We used a machine-learned model to estimate what the named method would give for every value below; these are not calculations or measurements. Some random noise has been added.

ML-estimated HSE06 hybrid DFT puts the trapping energy (energy released when the neutral cluster binds one more neutral interstitial) for the complex formed when a single scandium interstitial joins the Sn3V cluster in Si-I at 1.7 eV.
Property: dopant segregation energy (best interface site relative to the semiconductor interior, negative if the interface is preferred); system: the niobium interstitial at the junction of Y$_{5}$Ge$_{3}$ and Si (111) (remark: an idealized interface); ML-estimated r2SCAN meta-GGA value: -1.6 eV.
Q: What is the ML-estimated HSE06 hybrid DFT trap binding energy (last interstitial only, all species neutral, positive if trapped) for the vacancy-dopant cluster InV in diamond cubic Si (Fd-3m) after capturing hafnium at an interstitial site? A: 2.85 eV.
Modelling gallium on a host lattice site at the buried interface of V$_{3}$B$_{2}$-covered Si (111) (remark: an idealized interface) with ML-estimated r2SCAN meta-GGA, one finds that the segregation energy is about -1.05 eV.
Going by ML-estimated r2SCAN meta-GGA, the interface segregation energy (referenced to the dopant inside the semiconductor, negative if the best interface site attracts it) for the Na_i defect in the interfacial region of alpha-FeSi$_{2}$/SiGe (001) (remark: an idealized interface) should be about -2.3 eV.
The table lists the ML-estimated HSE06 hybrid DFT binding energy (positive if they attract) (between neutral defects) for the N_i–Ru_Si pair in zinc-blende Si0.5Ge0.5 (F-43m, ordered mixed crystal) as 1.06 eV.
Q: What is the ML-estimated HSE06 hybrid DFT E_bind (isolated defects minus complex) for neutral pair from neutral constituents for Pd incorporated on the Al sublattice next to a Hf interstitial defect in corundum (Al2O3)? A: 6.7 eV.
